A fitted model's guesses for possibly hypothetical materials (not first-principles results).

We ran ML-HSE06 on VNb2As3O15(010) surface (P2_12_12_1) (from the bulk band edges) and found that its E_vac − E_VBM is 10.47 eV. When BiInV2Ca2O10(111) surface (P1) (from the bulk band edges) is calculated with ML-HSE06, the E_vac − E_VBM is 7.15 eV. We ran ML-r²SCAN on the (102) surface of Ti3FeSb4P6S25 (I-42d) (from the bulk band edges) and found that its E_vac − E_VBM is 5.63 eV. We ran ML-r²SCAN on VTiMnSe4(100) surface (Cm) (from the bulk band edges) and found that its E_vac − E_VBM is 4.50 eV. When Ti4Mn3Li8O15(310) surface (Cmc2_1) (from the bulk band edges) is calculated with ML-HSE06, the E_vac − E_VBM is 4.82 eV. When Al3YN4(010) surface (Cm) (from the bulk band edges) is calculated with ML-r²SCAN, the E_vac − E_VBM is 4.05 eV. We ran ML-r²SCAN on Ba3CoC3O3(0001) surface (P6_3/m) (from the bulk band edges) and found that its E_vac − E_VBM is 2.42 eV. When GaBe2AgSe4(101) surface (I-42m) (from the bulk band edges) is calculated with ML-r²SCAN, the E_vac − E_VBM is 5.72 eV. When AuLuBaK2Se3S(010) surface (Imm2) (from the bulk band edges) is calculated with ML-r²SCAN, the E_vac − E_VBM is 3.60 eV. When CaGa2As2P6O24(10-14) surface (R-3) (from the bulk band edges) is calculated with ML-r²SCAN+U, the E_vac − E_VBM is 8.25 eV. When the (10-10) surface of Mn2TcO6 (P-31m) (from the bulk band edges) is calculated with ML-r²SCAN, the E_vac − E_VBM is 5.82 eV. When the (011) surface of calcium tungsten oxide (CaWO4) (P2/c) (from the bulk band edges) is calculated with ML-HSE06, the E_vac − E_VBM is 6.97 eV. When NbAsF10(01-4) surface (P-1) (from the bulk band edges) is calculated with ML-r²SCAN+rVV10, the E_vac − E_VBM is 10.83 eV. When Be3GeAsN5(112) surface (P-4m2) (from the bulk band edges) is calculated with ML-r²SCAN+rVV10, the E_vac − E_VBM is 6.29 eV. When the (001) surface of CdNpF6 (Cmme) (from the bulk band edges) is calculated with ML-r²SCAN+U, the E_vac − E_VBM is 7.40 eV. When the (100) surface of La2Ni2O5 (Pnma) (from the bulk band edges) is calculated with ML-HSE06, the E_vac − E_VBM is 5.39 eV.